Surrogate-model predictions

Within ML-estimated HSE06 hybrid DFT, N at an interstitial site neighboring N at an interstitial site in monoclinic O2Zr (remark: shallow levels aren't counted) is found to have a transition level above valence band (+4/+2) of 1.31 eV.